ML-r2SCAN meta-GGA gives NaRa3Ti5Ta3O21 (space group Cmc21) (remark: without LO-TO splitting) a maximum zone-center phonon frequency (no LO-TO splitting) of 902 cm^-1.

ML-r2SCAN+rVV10 with HSE06 band edges gives interstitial Se (Se_i) in orthorhombic Mg4Te3Se (space group Pmn21) (remark: further charges may be stable) an ε(0/1-) − E_v of 2.23 eV.

ML-r2SCAN meta-GGA gives the Zn impurity in Mo at T = 400 K a ΔG_seg (bulk → GB) of -0.57 eV.

ML-r2SCAN+rVV10 predicts that MgB7(010)/AuSn4(010) (remark: this method failed a lab check) has a work of separation W_sep of 1.96 J/m².